Surrogate-model predictions

ML-estimated r2SCAN+rVV10 gives Ag₂F (01-11) covered by FePt (101) a work of separation of 1.97 J/m². ML-estimated r2SCAN+rVV10 predicts that K(110) on HfGeO4(112) (scheelite structure) (remark: this method failed a lab check: a work of adhesion's change between two substrates) has a work of separation of 1.37 J/m². ML-estimated r2SCAN+rVV10 gives CuSe₂ (001) covered by NiB (111) a work of separation of 1.54 J/m². ML-estimated r2SCAN+rVV10 gives Ni (110) covered by Fe₃Al (100) a work of separation of 4.63 J/m². ML-estimated r2SCAN+rVV10 predicts that TmIn₃ (100) covered by SrNb₄O₆ (001) has a work of separation of 1.3 J/m². ML-estimated r2SCAN+rVV10 predicts that GaP (110) covered by BiI₃ (01-12) has a work of separation of 0.33 J/m². ML-estimated r2SCAN+rVV10 predicts that P4/mbm Ta3B2(111) on Fddd Sc2Te3(001) (remark: this method failed a lab check: work of separation) has a work of separation of 1.67 J/m². ML-estimated r2SCAN+rVV10 predicts that InTe (111) covered by YH₂ (110) has a work of separation of 1.55 J/m². ML-estimated r2SCAN+rVV10 predicts that Na₂PtO₂ (010) covered by LaNi₂ (111) (remark: this method failed a lab check: work of separation) has a work of separation of 1.22 J/m². ML-estimated r2SCAN+rVV10 gives Cu₃NbSe₄ (110) covered by Rb₃AuO (110) a work of separation of 1.29 J/m². ML-estimated r2SCAN+rVV10 gives Pm-3m LaPb3(110) on I4/mmm In(001) a work of separation of 1.29 J/m². ML-estimated r2SCAN+rVV10 predicts that Ba₂PdF₆ (111) covered by Ti (0001) (remark: this method failed a lab check: work of separation) has a work of separation of 0.99 J/m². ML-estimated r2SCAN+rVV10 predicts that FeRh (111) covered by SiTe₂ (0001) has a work of separation of 2.33 J/m². ML-estimated r2SCAN+rVV10 predicts that Pd₃P₂S₈ (0001) covered by c-BN (100) has a work of separation of 0.52 J/m². ML-estimated r2SCAN+rVV10 predicts that ZnCl₂ (010) covered by NbIr₃ (100) (remark: this method failed a lab check: work of separation) has a work of separation of 1.65 J/m². ML-estimated r2SCAN+rVV10 predicts that SrSiO₃ (100) covered by KF (100) has a work of separation of 0.55 J/m². ML-estimated r2SCAN+rVV10 predicts that P63/mmc Co(0001) on I4/mcm Fe2B(001) has a work of separation of 5.01 J/m². ML-estimated r2SCAN+rVV10 predicts that Pt₂Ge (10-10) covered by Ta₃B₂ (100) has a work of separation of 4.42 J/m². ML-estimated r2SCAN+rVV10 predicts that Sc₃InN (100) covered by tetragonal MoO₂ (001) has a work of separation of 3.09 J/m². ML-estimated r2SCAN+rVV10 gives Ag₂BaGeS₄ (100) covered by Co₂MnGe (111) (remark: this method failed a lab check: work of separation) a work of separation of 1.97 J/m². ML-estimated r2SCAN+rVV10 predicts that YSF (10-10) covered by CoAl (110) (remark: this method failed a lab check: work of separation) has a work of separation of 1.05 J/m². ML-estimated r2SCAN+rVV10 predicts that Cs₂SnCl₆ (110) covered by RbI (110) has a work of separation of 0.27 J/m². ML-estimated r2SCAN+rVV10 gives AlSb (111)B covered by TiB₂ (0001) (remark: this method failed a lab check: work of separation) a work of separation of 3.56 J/m². ML-estimated r2SCAN+rVV10 gives As (0001) covered by TiW (100) [bcc (100)] a work of separation of 2.82 J/m². ML-estimated r2SCAN+rVV10 predicts that Rh (100) covered by HfB₂ (10-11) has a work of separation of 4.97 J/m². ML-estimated r2SCAN+rVV10 predicts that I41md TaP(101) on Cmmm Ta5B6(010) has a work of separation of 4.26 J/m². ML-estimated r2SCAN+rVV10 predicts that Co(0001) on WSi-ended W5Si3(110) (W5Si3 structure) (remark: this method has passed no lab check, and failed one on pairs that react) has a work of separation of 4.64 J/m². ML-estimated r2SCAN+rVV10 predicts that TlI (010) covered by GaF₃ (01-12) has a work of separation of 0.37 J/m². ML-estimated r2SCAN+rVV10 gives CaTe (100) covered by MgAg (110) (remark: this method failed a lab check: work of separation) a work of separation of 0.61 J/m². ML-estimated r2SCAN+rVV10 predicts that GeS (100) covered by NdCd (100) (remark: this method failed a lab check: work of separation) has a work of separation of 2.36 J/m². ML-estimated r2SCAN+rVV10 predicts that LiAlSi (100) covered by FeAs₂ (101) has a work of separation of 2.31 J/m². ML-estimated r2SCAN+rVV10 gives InGaP₂ (112) [zincblende (110)] covered by BeS (110) a work of separation of 0.24 J/m².